## non-crystalline Al₁₅.₂Ge₁₁.₉Ca₁₁.₁Na₂.₉O₅₉
ML-r2SCAN+rVV10 results
remark: a learned potential made the glass
formation energy: -2.73 eV atom⁻¹

## amorphous Zr53Al28La19 oxide
ML-r2SCAN+rVV10 results
remark: a learned potential made the glass
formation energy: -3.59 eV atom⁻¹

## amorphous Ge15As16Se22S47
ML-r2SCAN+rVV10 results
remark: a learned potential made the glass
formation energy: -0.14 eV atom⁻¹

## amorphous Hf0.6Y0.34Si0.06O0.934N0.597
ML-r2SCAN+rVV10 results
remark: a learned potential made the glass
formation energy: -2.92 eV atom⁻¹

## amorphous S40Sb35Se25
ML-r2SCAN+rVV10 results
remark: a learned potential made the glass
formation energy: -0.17 eV atom⁻¹

## amorphous Al38La31Ta21Te10 oxide
ML-r2SCAN+rVV10 results
remark: a learned potential made the glass
formation energy: -3.16 eV atom⁻¹

## amorphous Co48Mo13B11S28
ML-r2SCAN results
remark: a learned potential made the glass
formation energy: -0.16 eV atom⁻¹

## amorphous (Bi2O3)0.508(Ta2O5)0.186(ZrO2)0.305
ML-r2SCAN+rVV10 results
remark: a learned potential made the glass
formation energy: -2.25 eV atom⁻¹